Throughout this document, values are a machine-learned model's estimates of what the named functional would produce, not calculations or measurements. Some random noise has been added.

Using estimated HSE06, we find that the interstitial trapping energy for the Mn interstitial attached to the vacancy-dopant cluster In3V in Si (remark: all defects neutral) is 2.1 eV.
Within the estimated HSE06 approximation, the neutral complex binding energy for a single F interstitial as a nearest neighbour of one Br atom in place of a host Si atom in SiGe, ordered as zinc blende (the real alloy is random) takes the value 1.8 eV.
If estimated HSE06 is used for the Mg4V complex in Ge with Cu at an interstitial site attached (remark: all defects neutral), the resulting incremental interstitial binding energy is 2.12 eV.
For the binding energy of an interstitial Zn atom next to the Au_Si substitutional defect in SiGe, ordered as zinc blende (the real alloy is random) (remark: all defects neutral), estimated HSE06 yields 1.1 eV.
The predicted pair binding energy (neutral charge states, negative if unbound) for the 1NN complex of the Cl_Si substitutional defect with Hf at a site normally held by Si in Si, using estimated HSE06, is about 2.57 eV.
Property: neutral-pair binding energy (positive when the pair is more stable than its separate neutral parts); system: the B-on-Ge substitution directly beside the Zr-on-Ge substitution in germanium; estimated HSE06 value: 0.9 eV.
We consider one Re atom in place of a host Si atom as a nearest neighbour of Cd substituting for Si in Si, for which the estimated HSE06 pair binding energy (neutral charge states, negative if unbound) is 0.16 eV.
For the Ni_i defect as a nearest neighbour of a single Hf atom replacing Si in SiGe, ordered as zinc blende (the real alloy is random), the binding energy (drop in energy from two distant neutral defects to one neutral pair) at the estimated HSE06 level of theory is 0.63 eV.
Question: For the S_Si substitutional defect and substitutional C on the Ge site on neighbouring sites in SiGe, ordered as zinc blende (the real alloy is random), what is the neutral complex binding energy in estimated HSE06? Answer: 1.4 eV.
With exchange and correlation described by estimated HSE06, the defect-pair binding energy for Sc occupying one Ge site immediately neighbouring a single Sr atom replacing Si in SiGe (F-43m) (remark: all defects neutral) is 2.9 eV.
Evaluating the binding energy of the added interstitial for the vacancy-centred Te2V cluster in silicon after capturing Zn at an interstitial site (remark: all defects neutral) with estimated HSE06 gives 3.6 eV.
Our estimated HSE06 estimate of the complex binding energy (sum of the two neutral formation energies minus that of the neutral pair) for an interstitial Hf atom next to a substitutional Sn atom in Ge (Fd-3m) is 0.3 eV.
